Q: What does ML-r2SCAN+rVV10, without spin-orbit coupling, over all directions give for Sc2InGaTe3Se3 [No. 141]?
A: The CBM effective mass is 0.38 m₀.